Estimates, from a fitted model

# ML-estimated fundamental band gap [electron volts]; ML-estimated highest optical mode frequency [cm⁻¹]
As₂Se: 1.04 269
ScOs₁.₉₅Fe₀.₀₅Ge₂: 0.30 334
Gd₁.₂Lu₀.₈SO₂: 4.52 489
Rb₁.₅₄Hf₇.₄Cu₀.₆O₁₆: 3.34 836
GePd₂Se₆: 1.15 284
Pt₀.₉Pd₀.₁S₂: 0.82 356
Zn₀.₉₅Sn₀.₀₅S: 3.31 323
monoclinic K₃Ta₂Se₁₁P (Cc): 1.65 406
Lu3Fe8SiAu3O22: 1.78 806
Ge₀.₆Bi₄S₂.₄: 0.36 227
NiH₆Br₂O₃: 3.91 2962
Imm2 Mg5In4Te4Se7: 2.07 316
Bi₀.₉₂Sc₀.₀₈I₃: 1.77 176
Zn₀.₉Be₀.₁Te: 2.48 383
Dy₄Sn(SO)₄: 2.21 564
Li₀.₁₇Zn₀.₈₃Ge₁.₅Ga₀.₅N₃: 3.19 817
cubic CaRh₂Se₄ (Fd3̄m): 0.83 252
R32 Li0.95K0.05Zn2BBr2O3: 6.03 1327
Ca2NbGaO6: 3.88 799
ZnNd₂MoO₇: 2.89 812
Cd₄FeSe₅: 1.70 216
Sb₂Se₂.₁₄S₀.₈₆: 1.26 274
Gd₀.₂La₀.₈TmS₃: 2.19 335
cubic K₁.₉Rb₀.₁MnCl₆ (Fm3̄m): 2.03 353
Cd4In2Se5O2: 1.68 467
Li1.6Rb0.4AgAs: 0.93 375
Cs₄CdAs₂Cl₁₂: 3.09 330
Y₀.₁Al₀.₉N: 5.06 839
Cs₃Sb₁.₉Bi₀.₁Cl₉: 2.89 309
Sr6Lu2W3O18: 3.71 877
RbHgCe0.2Sb0.8Se3: 1.71 243
FeBiS₂Cl: 1.04 374